Estimates for ideal, clean interfaces

| Formula | Functional | Remark | Result |
|---|---|---|---|
| Sr(111) on a CrB-type TaB(101) substrate | estimated r²SCAN+rVV10 | this method has passed no lab check, and failed one on pairs that react | interface separation energy 1.9 J/m² |
| P-6m2 NbN(10-10) on Fddd TiSi2(010) | estimated r²SCAN+rVV10 | - | work of separation per unit area 2.3 J/m² |
| hcp Tl(0001)/L12 Ni₃Si(111) interface | estimated r²SCAN+rVV10 | - | work of separation per unit area 2 J/m² |
| orthorhombic RuSb₂(010)/cubic GeTe(110) interface | estimated r²SCAN+rVV10 | - | work of separation per unit area 0.9 J/m² |
| tetragonal VNi₃(001)/δ-Ni₂Si(001) interface | estimated r²SCAN+rVV10 | - | work of separation per unit area 4.8 J/m² |
| tetragonal CdZnTe₂(100) [zincblende (110)]/orthorhombic LaCrO₃(100) interface | estimated r²SCAN+rVV10 | - | work of separation per unit area 0.8 J/m² |
| P63/mmc PdTe(10-10) on Fm-3m HfC(100) | estimated r²SCAN+rVV10 | - | work of separation per unit area 0.9 J/m² |
| orthorhombic Cu₃Ge(001)/tetragonal ZnCN₂(110) interface | estimated r²SCAN+rVV10 | this method failed a lab check: work of separation | work of separation per unit area 0.7 J/m² |
| rhombohedral TlErS₂(0001)/tetragonal PtS(100) interface | estimated r²SCAN+rVV10 | - | work of separation per unit area 0.8 J/m² |
| cubic YP(100)/L12 ThRh₃(100) interface | estimated r²SCAN+rVV10 | - | work of separation per unit area 4.3 J/m² |
| hexagonal LaZn₅(0001)/hexagonal TaSi₂(101̄0) interface | estimated r²SCAN+rVV10 | - | work of separation per unit area 2.9 J/m² |
| Cmcm CsCuO(110) on F-43m CdTe(110) | estimated r²SCAN+rVV10 | - | work of separation per unit area 0.2 J/m² |